Values estimated by a neural network (not calculations):

[ML-DFT (LDA)] (221)-oriented Pd3Sn surface [Pm-3m, cubic]: electron work function = 4.8 eV
[ML-DFT (r2SCAN)] Ba6Ti5Pb9O25 [P21/m]: electronic part of the relative permittivity (εel) = 4.7
[ML-DFT (r2SCAN)] RbNaCoMnSe3 [P21/c]: electronic part of the relative permittivity (εel) = 5.3
[ML-DFT (r2SCAN)] amorphous Ge10P11Te36S43 (remark: a learned potential made the glass): total dielectric constant (electronic + ionic) = 15